Compound	Space group	System	Theory	Remark	Result
Rb4CuAgAsIrS8	P1	-	ML-r²SCAN+rVV10	-	bulk modulus 22.3 GPa
amorphous Si19Te76Se5	-	-	an ML model of a learned potential	-	density 4.82 g/cm³
ZnFeO2	Cm	H_i	ML-r²SCAN with HSE06 band edges	further charges may be stable	transition level above valence band (0/-1) 1.68 eV
La3Ni on amorphous ZrO2	-	-	ML-r²SCAN	a learned potential made the glass	unrelaxed work of separation 3.78 J/m²